Crystal	Symmetry	Case	Method	Energy cost of swapping two nearby atoms [eV]
AlGa	Cmcm	Ga/Al site exchange, charge: 0	ML-r2SCAN	0.24
Ti3SnPt	Cmcm	Sn/Ti site exchange, charge: 0	ML-r2SCAN	1.84
TlFeF4	C2/c	Fe and Tl on each other's sites, charge: 0	ML-r2SCAN	2.32
Mg2Co3Si	R-3m	Mg/Si site exchange, charge: 0	ML-r2SCAN	1.50
Ti5MoSb2	I4/mmm	Mo and Ti on each other's sites, charge: 0	ML-r2SCAN	-0.05
Ga3Co2Mo3	R3m	Co/Mo site exchange, charge: 0	ML-r2SCAN	0.49
Ta3Pb8S11	R-3m	Pb/S site exchange, charge: 0	ML-r2SCAN+rVV10	2.65
RhGa4	Im-3m	Ga/Rh site exchange, charge: 0	ML-r2SCAN	2.00
ZrW2O8	P-3m1	W/Zr site exchange, charge: 0	ML-r2SCAN+rVV10	3.18
Ca7Sn6	Pnma	Ca/Sn site exchange, charge: 0	ML-r2SCAN	1.95
Ti2MnCo	Fm-3m	Mn/Co site exchange, charge: 0	ML-r2SCAN	0.18
Y6CdTcSi8O28	P1	Tc and Si on each other's sites, charge: 0	ML-r2SCAN	2.19
Rh5Ga4	P63/mcm	Ga/Rh site exchange, charge: 0	ML-r2SCAN	1.55
Ra5Ta4O15	C2	Ra/Ta site exchange, charge: 0	ML-r2SCAN	4.80
UPd2As2	P4/nmm	As/Pd site exchange, charge: 0	ML-r2SCAN	1.41
GdBi3O6	Pnma	Gd/Bi site exchange, charge: 0	ML-r2SCAN	0.52
CoRh3O6	C2/m	Co/Rh site exchange, charge: 0	ML-r2SCAN+U	0.19
cubic Heusler Ni2MnGa	-	Ni/Mn site exchange, charge: 0	ML-r2SCAN	0.46
BaCaFe4O8	Imm2	Ba/Ca site exchange, charge: 0	ML-r2SCAN	1.13
Rb2CaPbF6	Fm-3m	F/Pb site exchange, charge: 0	ML-r2SCAN	2.89
Li(NH3)At	P21	At/H site exchange, charge: 0	ML-r2SCAN	4.00
Mg2Sn	Fm-3m	Mg/Sn site exchange, charge: 0	ML-r2SCAN	3.46
Ag2SnSeS2	Cc	Sn and Se on each other's sites, charge: 0	ML-r2SCAN	2.26
MgZnTi2O6	C2/c	Ti/Zn site exchange, charge: 0	ML-r2SCAN	0.74
Bi2WO6	Pc	Bi/W site exchange, charge: 0	ML-r2SCAN	2.09
Ta21Te8	P-62m	Ta and Te on each other's sites, charge: 0	ML-r2SCAN	1.50
CeY2Cu6Ni6	Imma	Cu/Ni site exchange, charge: 0	ML-r2SCAN	-0.06
LiAg2S3	Pmmm	Ag/S site exchange, charge: 0	ML-r2SCAN	1.32
VO	P63mc	V and O on each other's sites, charge: 0	ML-r2SCAN+U	10.32
SnRhF6	P-1	Sn and Rh on each other's sites, charge: 0	ML-r2SCAN	1.33
PdCdAs	I4/mmm	Pd/As site exchange, charge: 0	ML-r2SCAN	1.49
Ba3Ga3NbPd2O14	P321	Ga/Pd site exchange, charge: 0	ML-r2SCAN	0.60